Estimates, from a fitted model

# ML-estimated band gap energy [eV]; ML-estimated mean atomic volume [Å³]
Tl0.8In0.13Sn0.87Se2, 1.17 28
SrNi2Ge4O11, 3.59 11.8
Lu0.96Yb0.04In3S6, 1.34 22
In0.9Ga0.1P, 1.48 25
Na2ZnSnS4, 2.59 24
In3Te2Se, 0.53 29
Na2MgGeS4, 3.57 21
Ca0.97Ni0.03MnGe2O6, 3.43 12.3
DyCrSe2, 0.71 22
Tl2SeBr6, 2.04 31
Ba10Si3Pb3Se8S11, 2.25 29
Sr2SmInS5, 2.81 25
RbGaHg2Te4, 1.17 34
KSmGeTe4, 1.07 35
MgS0.02Se0.98O3, 5.47 12.0
B6SeSi, 2.89 10.6
Ba0.95Mo0.05Zn2Sb2, 0.08 28
Ag2PtI6, 1.11 33
CdTm2GeS6, 2.63 22
Pb0.75Sr0.25O0.6Se0.35S0.05, 1.70 24
KAg9Te5, 0.48 25
tetragonal Bi2Pd0.9Ti0.1O4 [P4/ncc], 1.43 15.5
Rb1.85Cs0.15ZrCl6, 4.54 30
Lu3Mo2O10Pr, 1.10 12.9